Calculated results with some random noise added

Sc2O3 (Ia-3), vacancy-mediated Fe diffusion, bixbyite, on Sc's site, paired with a vacancy of Sc, charge -3, unpaired electrons: 5 / approximate r2SCAN / activation energy for migration (in all three dimensions): 2.58 eV
NiSi2 (Fm-3m), Mg migration by the vacancy mechanism, fluorite-type, on Ni's site, paired with a vacancy of Ni / approximate r2SCAN (remark: In r2SCAN the search met a form with two or more host atoms on other elements' sites, 2.6 eV under the path's top; The r2SCAN search in 96 sites also met a path whose top is at only about 3.5 eV) / kinetic barrier to long-range diffusion (in all three dimensions): 4.38 eV
ZnTe, 0 state of interstitial Ar atoms, zinc-blende / approximate HSE06 / kinetic barrier to long-range diffusion (in all three dimensions): 0.68 eV
α-Al2O3, La substituting Al and migrating via a Al vacancy with charge -3 / approximate r2SCAN (remark: The lowest form has the vacancy as far from the guest as the definition allows, so they may repel, and be kept together only by the definition) / migration enthalpy (in all three dimensions): 2.89 eV
rhombohedral LiTaO3, interstitial Au atom with charge +3 / approximate r2SCAN / migration energy (in all three dimensions): 1.98 eV
ZrSiO4 (I41/amd), N_O–V_O pair with charge +1, zircon-type / approximate HSE06 (remark: In r2SCAN a form with the empty site further from the guest, or the host further rearranged, lies up to 0.5 eV below the lowest compact form; The r2SCAN search in 96 sites also met a path whose top is at only about 1.8 eV) / rate-limiting migration barrier (along [1 0 0]): 2.32 eV
CdTe, Sb_i with charge +1, zinc-blende / approximate r2SCAN (remark: The search reached its limit of time before it had tried every likely hop, so a lower path is likelier than usual) / migration energy (in all three dimensions): 0.49 eV
rhombohedral LaAlO3, mobile interstitial Pt in the 0 charge state / approximate r2SCAN / long-range migration barrier (in all three dimensions): 1.05 eV
HfSiO4, Ta_int with charge +2, zircon-type, unpaired electrons: 1 / approximate HSE06 / long-range migration barrier (along [0 0 1]): 0.3 eV
InGaAs2 (P-4m2), interstitial Ru in charge state +2, ordered zinc-blende / approximate r2SCAN (remark: At the highest saddle the closed shell isn't the lowest electronic state; If the spin changes on the way, to 2 unpaired electrons, the barrier in r2SCAN could be as low as 0.74 eV; If the spin changes on the way, to 2 unpaired electrons, the barrier in HSE06 could be as low as 0.81 eV) / activation energy for migration (within the (0 0 1) plane): 1.32 eV
bulk hexagonal BN, diffusing Na interstitials with charge +1 / approximate HSE06 / migration energy (within the (0 0 1) plane): 0.69 eV
monoclinic HfO2, Co on interstitial sites [+2], unpaired electrons: 1 / approximate HSE06 (remark: If the spin changes on the way, to 3 unpaired electrons, the barrier in r2SCAN could be as low as 3.10 eV; If the spin changes on the way, to 3 unpaired electrons, the barrier in HSE06 could be as low as 2.89 eV) / activation energy for migration (along [1 0 1]): 3.58 eV
rock-salt MgO, interstitially diffusing B in the -1 charge state, unpaired electrons: 2 / approximate HSE06 / long-range migration barrier (in all three dimensions): 3.08 eV